Task: estimate the ML-HSE06 result for monoclinic Ag3Cl2F6Si (space group C2/m).
Answer: estimated Eg 0.00 eV

Task: estimate the ML-r2SCAN result for PbHoF7 (space group P21).
Answer: heat of formation -3.14 eV per atom

Q: What does ML-r2SCAN give for amorphous Ni63Fe17B20 (remark: a learned potential made the glass; the modulus is about 15% above a fully relaxed glass's)?
A: The Young's modulus of elasticity is 140 GPa.

Q: What does ML-r2SCAN+rVV10 with HSE06 band edges give for a TiN(001)/γ-LiAlO2-type LiAlO2(100) stack?
A: The n-type Schottky barrier is 1.45 eV.

Task: estimate the ML-r2SCAN result for Ni16ZnSi31 (space group I-43m).
Answer: estimated Eg 0.00 eV

Task: estimate the ML-r2SCAN+U result for Co2NiF8 (space group P21/c).
Answer: hole effective mass 17.0 m0

Task: estimate the ML-r2SCAN result for rhombohedral F48Ir7Ni8Sc (space group R-3).
Answer: estimated Eg 0.00 eV

Task: estimate the ML-r2SCAN+rVV10 with HSE06 band edges result for CoSi(100) on top of AlSb(110) (remark: this method failed a lab check).
Answer: n-type Schottky barrier 0.99 eV

Q: What does ML-r2SCAN+rVV10 give for monoclinic Ba2Se5Si (space group Cm)?
A: The heat of formation is -1.45 eV per atom.

Task: estimate the ML-r2SCAN result for rhombohedral O24Pb8TcZr7 (space group R3).
Answer: isotopically pure average lattice thermal conductivity at 300 K (r2SCAN, BTE) 1.59 W/m·K

Task: estimate the ML-r2SCAN result for tetragonal Fe2GdSi2 (space group I4/mmm).
Answer: ωp 3.89 eV

Q: What does ML-r2SCAN give for tetragonal Al2S2Se (space group I41md)?
A: The bulk modulus B is 31.0 GPa.

Q: What does ML-r2SCAN+rVV10 with HSE06 band edges give for a Mo(110)/K-ended cubic perovskite-type KMgF3(001) stack?
A: The n-type Schottky barrier is 5.24 eV.

Task: estimate the ML-r2SCAN result for Mn solute in Cu at 850 K.
Answer: grain boundary segregation free energy -0.23 eV

Q: What does ML-r2SCAN give for tetragonal InIr2W (space group P4/mmm)?
A: The ωp is 6.10 eV.

Q: What does ML-r2SCAN give for Ta0.38Si0.37Y0.25O1.88N0.12 glass (remark: a learned potential made the glass)?
A: The formation energy per atom is -3.02 eV per atom.